* bcc Cr, dilute Mo solute: ML-DFT-r2SCAN heat of solution ΔH_sol from the pure element 0.59 eV